ML estimates for possibly hypothetical materials (not first-principles results).

- Co2P2O7·2H2O in P2_1/c: ML-r2SCAN+U G 37 GPa
- junction between AlAs and SiSn (Sn fraction 0.125) on In0.1875Ga0.8125As(001): ML-HSE06 + spin-orbit coupling (remark: this method failed a lab check) E_c(Si0.875Sn0.125) - E_c(AlAs) -0.4 eV
- ScAlN2 (110) [wurtzite (10-10)]/MgSe (100), coincidence cell 2: ML-r2SCAN+rVV10 with HSE06 band edges E_v(ScAlN2) - E_v(MgSe) -0.8 eV
- Sn (100)/C (001) (diamond type): ML-r2SCAN+rVV10 with HSE06 band edges φ_Bn 4.4 eV